According to ML-r²SCAN, monoclinic Al2Au2InScZn (space group C2/m) has a ΔEf of -0.5 eV/atom.